| crystal | space group | case | functional | result |
|---|---|---|---|---|
| cubic iridium | No. 225 | tin dissolved at low concentration | ML-r2SCAN meta-GGA | heat of solution from its element 0.57 eV |
| KI(100)/SnO2(110) heterointerface | - | - | ML-r2SCAN+rVV10 with HSE06 band edges | valence offset (film less substrate) 1.39 eV |